Neural-network predictions (not first-principles results).

crystal; symmetry; case; method; remark; result
Ag₂WSe₄ bilayer; -; -; ML-r2SCAN+rVV10; this method failed a lab check; interlayer separation energy 0.27 J/m^2
Pm-3m NbRh3(100) on Fm-3m KBr(100); -; -; ML-r2SCAN+rVV10 with HSE06 band edges; this method failed a lab check; Schottky barrier Φ_n 1.3 eV
AlScZr₄O₂; P6̄m2, No. 187; -; ML-r²SCAN; -; bare plasma frequency ω_pl 3.0 eV
RuNTe; P2₁/c, No. 14; Te vacancy (V_Te); ML-DD-RSH-CAM; further charges may be stable; (+1/0) donor level above the valence band 0.3 eV
Mn₂MgF₆; P4₂/mnm, No. 136; -; ML-HSE; -; estimated energy band gap 5.2 eV
y-Y₂Si₂O₇; -; H interstitial defect (Hᵢ), at the chemical potential limit most favorable to the defect; ML-r2SCAN with HSE06 band edges; further charges may be stable; formation energy with the Fermi level at midgap 1.4 eV
LaF₂; I4/mmm, No. 139; -; ML-r²SCAN; -; estimated energy band gap 0.0 eV
C6H12P6O2N8Cl6; P-1; -; ML-r2SCAN+rVV10; -; estimated energy band gap 4.7 eV